Approximate values from a learned model

* MgSnAs2 in P-4m2, Al_{Mg} defect, in the growth regime where the defect forms most readily: ML-r2SCAN with HSE06 band edges (remark: further charges may be stable) formation energy with Fermi level in mid gap -0.16 eV
* CsI in Pm-3m, Se on I's site: an ML model of the study of a defect (r2SCAN+rVV10, against HSE06's band edges) (remark: further charges may be stable) defect's formation energy in mid-gap, under the growth that favours it 0.52 eV
* BaMgAsF in P4/nmm, Cr_{Mg} defect, in the growth regime where the defect forms most readily: ML-r2SCAN with HSE06 band edges (remark: further charges may be stable) formation energy with Fermi level in mid gap 0.46 eV
* ZnInGaO4 in R3m, Mg on In's site, in the growth that favours it most: ML-r2SCAN with HSE06 band edges (remark: further charges may be stable) formation energy with Fermi level in mid gap 1.07 eV
* GeSe in Pnma, F_{Se} defect, in the growth regime where the defect forms most readily: ML-r2SCAN+rVV10 with HSE06 band edges (remark: further charges may be stable) formation energy with Fermi level in mid gap 1.30 eV
* HfNb3O6 in R-3, Vac_{O} defect, in the growth regime where the defect forms most readily: ML-r2SCAN with HSE06 band edges (remark: further charges may be stable) formation energy with Fermi level in mid gap 1.83 eV
* Ga7AlP8 in F-43m, Si_{P} defect, in the growth regime where the defect forms most readily: ML-r2SCAN with HSE06 band edges (remark: further charges may be stable) formation energy with Fermi level in mid gap 0.48 eV
* K3BeCdCu3Si2As6 in C2, Na_{Cd} defect: an ML model of the study of a defect (r2SCAN, against HSE06's band edges) (remark: further charges may be stable) defect's formation energy in mid-gap, under the growth that favours it 0.08 eV
* Cu2CdSnTe4 in I-42m, Cd vacancy, in the growth that favours it most: ML-r2SCAN+rVV10 with HSE06 band edges (remark: further charges may be stable) formation energy with Fermi level in mid gap 0.76 eV
* Zn4TeSe3 in R3m, Sb_{Te} defect, in the growth regime where the defect forms most readily: ML-r2SCAN+rVV10 with HSE06 band edges (remark: further charges may be stable) formation energy with Fermi level in mid gap 0.52 eV
* Cu2Ga2TeS3 in C2, Cl on Te's site, in the growth that favours it most: ML-r2SCAN with HSE06 band edges (remark: further charges may be stable) formation energy with Fermi level in mid gap 0.75 eV
* wurtzite-stannite Cu2MgSiS4, Zn_{Cu} defect, in the growth regime where the defect forms most readily: ML-r2SCAN with HSE06 band edges (remark: further charges may be stable) formation energy with Fermi level in mid gap 1.18 eV